# Neural-network predictions (not calculations)

Zr18Nb5Zn5Sn12 (P-3m1) / ML-DFT-r2SCAN / density of states at the Fermi level: 0.510 per eV per atom
NbAs(101) [I41md] grown on DyCl3(001) [Cmcm] / ML-r2SCAN+rVV10 / minimum distance across the interface d_min: 2.61 Å
amorphous zirconium tantalum oxide (Ta/(Zr+Ta) = 0.42) / ML-r2SCAN+rVV10 (remark: a learned potential made the glass) / mean cationic coordination number ⟨CN⟩: 6.26
Sn2GaCo3 (P-6m2, #187) / ML-DFT-r2SCAN / maximum magnetic moment on an individual atom: 1.36 μB
HgAg2SiTe2Se2 (C2, #5) / ML-r2SCAN+rVV10 / elastic stiffness constant C66: 16.2 GPa
Ga3Mn3B8 (Pmm2) / ML-DFT-r2SCAN / ratio of bulk modulus to shear modulus: 1.37
BSb3Se6 (R-3m, #166) / ML-r2SCAN+rVV10 / vibrational energy at 0 K: 29.4 meV per atom
C6H5Ag2BrO5S (P21/c, #14), calculated at 300 K / ML-r2SCAN+rVV10 / heat-capacity-weighted anharmonic linewidth-to-frequency ratio in percent: 7.23
ScRa2O3Cl (I4mm, #107) / ML-DFT-r2SCAN / ab-plane hole mass: 1.43 m₀
W5SrB18 (Fmmm, #69) / ML-DFT-r2SCAN / E_coh: 6.67 eV atom⁻¹
Mo5Bi5Fe12O8 (P4/m, #83) / ML-DFT-r2SCAN / formation enthalpy with spin-orbit coupling: -0.59 eV atom⁻¹
ZnBi12O20 (I222, #23) / ML-r2SCAN+U shifted to the HSE06 gap / optical absorption edge at 1 μm⁻¹ (direct transitions only): 1.57 eV
Ce2SrBaO6 (Pmc21, #26) / ML-r2SCANh / net spin moment: 0.000 μ_B/atom
PdAgAu6 (P4/mmm) / ML-DFT-r2SCAN / elastic stiffness constant C66: 30.4 GPa
Ru2TcCu2CdO9 (I41md, #109) / ML-r2SCAN+U / 700–1350 nm absorption cross section per volume of a sphere in water in the small-particle limit: 7.45 μm²/μm³
Au10H9Cl4N3Pd (P21/m, #11) / ML-r2SCAN+rVV10 shifted to the HSE06 gap / birefringence at 589 nm: 0.38
Rb3P6N11 (P4132, #213) / ML-r2SCAN + SOC / conduction-band spin-splitting constant α: 0.0347 eV Å
W9Sc4Y2O36 (C2/c, #15) / ML-DFT-r2SCAN / maximum phonon gap width Δω_max: 173 cm-1
HfMgCrPd (P4/nmm) / ML-DFT-r2SCAN / ε2^inter(3 eV): 13.3
CoMnP3 (Pnma, #62) / ML-r2SCAN+rVV10 / lattice vibrational free energy at 100 K: 54.2 meV per atom
AlGa2Y (P4/mmm, #123) / ML-DFT-r2SCAN / ε2^inter(1.5 eV): 31.8
Al6Ca2SrC6 (I-4m2, #119) / ML-DFT-r2SCAN / lattice vibrational free energy at 298 K: 55 meV per atom
Ba12La (I4/mmm, #139) / ML-DFT-r2SCAN / √⟨v_F²⟩: 2.24 ×10⁵ m/s
MnBiSe2Br (Pnma, #62) / ML-r2SCAN+rVV10 / ΘD: 207 K
MoSc2O6 (P321, #150) / ML-DFT-r2SCAN / ΘD: 573 K
SnCuAg2Te3S (Cm, #8) / ML-r2SCAN+rVV10 / ΘD: 157 K
Ba2CaMgCr4O16 (P-1) / ML-r2SCAN shifted to the HSE06 gap / refractive index nc at 589 nm: 2.11
Cu3PtPd3 (R-3, #148) / ML-DFT-r2SCAN / spectral reflectance R(λ) at 450 nm: 59.2 %
Li8Sb2Se (Immm, #71) / ML-r2SCAN shifted to the HSE06 gap / birefringence at 589 nm: 0.182
TaNiFeZn (F-43m) / ML-DFT-r2SCAN / resistivity–mean free path product (ρλ): 17.0 ×10⁻¹⁶ Ω m²
Mn3Zn2O8 (P63mc, #186) / ML-r2SCAN+U shifted to the HSE06 gap / refractive index nc at 589 nm: 2.33
Ni12Pd5Mn (Cmmm, #65) / ML-DFT-r2SCAN / √⟨v_F²⟩: 3.81 ×10⁵ m/s